Values estimated by a neural network for real and hypothetical materials

When Ba2Ta3Pb2Se3I14 (space group Cmc21) is calculated with ML-r2SCAN+rVV10 shifted to the HSE06 gap, the energy at which direct absorption first reaches 10 per micrometre is 1.71 eV.

When Zr$_{2}$NiAl (space group #99) is calculated with ML-r²SCAN, the average volume per atom is 17.9 A^3/atom.

When trigonal K$_{3}$NaCr$_{2}$O$_{8}$ is calculated with ML-r2SCAN with spin–orbit coupling, the magnitude of the valence-band spin splitting is 0.00 meV.

We ran ML-r2SCAN+rVV10 on SrY$_{2}$Se$_{4}$ (space group #63) (at 300 K) and found that its C$_{V}$/V is 1.44 MJ/(m³ K).

When K$_{2}$TlPaF$_{8}$ (space group #8) is calculated with ML-r²SCAN, the r²SCAN bandgap excluding SOC is 3.72 eV.

When Ta$_{2}$H$_{16}$C$_{17}$O$_{15}$ (space group #1) is calculated with ML-r2SCAN and r2SCAN+rVV10, the sub-bandgap reflectance is 0.072.

When Sr3Ga2S6 (space group C2/c) is calculated with ML-r2SCAN+rVV10, the theoretical density is 3.61 g/cm³.

When Rb3KCs20As8 (space group #176) is calculated with ML-r2SCAN+rVV10, the effective mass of conduction electrons within the a–b plane is 0.32 m0.